Estimated by a model fitted to DFT

Task: estimate the ML-estimated DFT-HSE06 result for a defect pair of a substitutional barium impurity at the hafnium site and a substitutional nickel impurity at the hafnium site ($\mathrm{Ba_{Hf}}$–$\mathrm{Ni_{Hf}}$) in monoclinic HfO$_{2}$.
Answer: complex binding energy for $\mathrm{Ba_{Hf}}^{2-}$ + $\mathrm{Ni_{Hf}}^{0}$ → ($\mathrm{Ba_{Hf}}$-$\mathrm{Ni_{Hf}}$)$^{2-}$ (positive = bound) 1.44 eV